Values estimated by a neural network for materials that may not exist (not calculations):

When FeZrO3 (P1, #1) is calculated with ML-r2SCAN+U (remark: without LO-TO splitting), the highest-frequency Γ mode without LO–TO splitting is 667 1/cm. We ran ML-r2SCAN+rVV10 with HSE06 band edges on AlGaN2 (110) [Pmc21] [wurtzite (10-10)]/NaBr (100) [Fm-3m] and found that its valence band offset ΔE_v (positive if lower in NaBr) is 1.01 eV.